molybdenum/AlGaN2(0001) | ML-r2SCAN with HSE06 band edges (remark: this method failed a lab check) | n-type barrier height 1.60 eV
β-(In0.125Ga0.875)2O3/β-AlIn0.25Ga0.75O3 heterostructure on a (001) β-Al0.25In0.25Ga1.5O3 substrate | an ML model of a dielectric-dependent hybrid+SOC (remark: this method failed a lab check) | hole barrier from β-In0.25Ga1.75O3 into β-AlIn0.25Ga0.75O3 0.13 eV